ML estimates for materials that may not exist:

ML-DFT (r2SCAN) run on CaMgCuSe3 (space group No. 47) (remark: probably metallic, and in good metals electrons carry most of the heat) finished: minimum lattice thermal conductivity = 0.612 W/(m K)
ML-r2SCAN+U run on MgMn(CO3)2 (space group R-3) finished: Poisson ratio = 0.284
ML-DFT (r2SCAN) run on TiV21Zn20F28 (space group No. 67) finished: daylight through a 10 nm film = 37.8 %
ML-r2SCAN+U run on SrMn5In2CoSnO18 (space group No. 2) finished: magnetic moment = 0.245 μB/atom
ML-DFT (r2SCAN) run on Rh6IrPt (space group P4/mmm) (remark: probably metallic, and in good metals electrons carry most of the heat) finished: minimum lattice thermal conductivity = 1.19 W/(m K)
ML-r2SCAN+rVV10 run on film of Fm-3m Pt(100) on R-3m BaGeF6(11-20) finished: shortest distance across = 2.52 Å
ML-r2SCAN+rVV10 run on La18AgCa32 (space group Pmm2) finished: cohesive energy = 2.88 eV/atom
ML-DFT (r2SCAN) run on Cd3Al2Se6 (space group No. 146), T = 300 K finished: tunnelling percent of conductivity = 3.7
ML-DFT (r2SCAN) run on Ti2MoAl (space group No. 63) finished: volume = 15.9 Å³/atom
ML-DFT (r2SCAN) run on CoCuAg4Ir2 (space group Fm-3m) finished: daylight through a 10 nm film = 22.6 %
ML-DFT (r2SCAN) run on Ba2ZrO4 (space group I4/mmm) finished: transverse sound speed = 3.18 km/s
ML-DFT (r2SCAN) run on Zr10Ga3Bi3 (space group No. 189) finished: cohesive energy = 5.03 eV/atom